Estimates from a network trained on simulations for possibly hypothetical materials (not simulated directly)

ML-r²SCAN+rVV10 run on ordered Mg0.5Zn0.5CaTe2 in I-42m, neutral Te-site vacancy (V_Te), Te-rich finished: energy of formation = 3.43 eV